Machine-learning estimates, not calculations

Formula; Symmetry; System; Functional; Result
corundum (Al2O3); -; complex of chlorine at the oxygen position and iron at the aluminum position; estimated HSE06; pair binding energy for Cl(O)• + Fe(Al)• -> (Cl(O)-Fe(Al))•• (positive means attraction) 0.01 eV
wurtzite GaN; -; complex of hafnium at the gallium position and the copper interstitial; ML-estimated HSE06; pair binding energy for neutral defects (positive means attraction) 1.18 eV
wurtzite AlN; -; complex of hafnium at the aluminum position and phosphorus at the aluminum position; ML-estimated HSE06; pair binding energy for Hf(Al)• + P(Al)′′ -> (Hf(Al)-P(Al))′ (positive means attraction) 1.97 eV
β-Si3N4; P63/m, No. 176; complex of cadmium at the silicon position and sodium at the silicon position; estimated HSE06; pair binding energy for Cd(Si)′′ + Na(Si)′′′ -> (Cd(Si)-Na(Si))′′′′′ (positive means attraction) -2.25 eV